Source of all values: a machine-learned model estimating the named method's output, not calculations or measurements. Some random noise has been added.

The surrogate r2SCAN functional places the segregation energy (best interface site versus semiconductor bulk, negative values favour pile-up) for vanadium at an interstitial site sitting between the Hf (hcp) film and the Si(110) surface (remark: an idealized interface) at -2.4 eV.
Checked the surrogate r2SCAN segregation energy (energy change on moving the dopant from inside the semiconductor to its most stable interface site) for a single Sc interstitial at the plane of contact between HfGe and Si(111) (remark: an idealized interface) and got -1.36 eV.
The value we adopt for the surrogate r2SCAN energy of segregation (dopant at the optimal interface site minus dopant in the semiconductor) of substitutional Ga on the Si site located at the Si(110)/La2Ni3 (relaxed from COD 1540869) boundary (remark: an idealized interface) is -1.0 eV.
In this work, the binding energy (energy released when two neutral defects form a neutral pair) for Bi at a site normally held by Al as a nearest neighbour of the Se-on-O substitution in LaAlO3 at the surrogate HSE06 level is -0.2 eV.
Applied to Mg substituting for Si with one Fe atom in an interstitial position as its nearest neighbour in Si (Fd-3m), surrogate HSE06 gives the defect-pair binding energy (all species neutral, positive for attraction) as 1.60 eV.
The surrogate r2SCAN+rVV10 number for the relaxed interfacial work of separation of Mo(110) in contact with TaN-ended Ta2N(11-21) (ε-Fe2N structure) across an interface containing 9.8 H atoms per square nanometre (remark: this method has passed no lab check, and failed one on pairs that react) is 3.47 J/m2.
Checked the surrogate HSE06 neutral complex binding energy for a complex of O at a site normally held by P and one N atom in place of a host P atom at nearest-neighbour separation in GaP (F-43m) and got about 0.8 eV.
For the pair dissociation energy (energy needed to split the neutral pair into isolated neutral defects) of S at an interstitial site next to an extra Al atom between lattice sites in bixbyite Y2O3, surrogate HSE06 yields 5.66 eV.
